Estimates, from a fitted model

compound | ML-estimated refractive index
CaO3S (Pnma, orthorhombic): 1.69
Ag6Se2ClO8F: 1.91
Ba3AlO4Br: 1.88
Er2O13Si5: 1.67
H2CsAuN2: 1.98
Ba3Lu2(PO4)4: 1.71
ZrMnO3: 2.14
Ba0.589Ni0.292Sr0.119F2: 1.52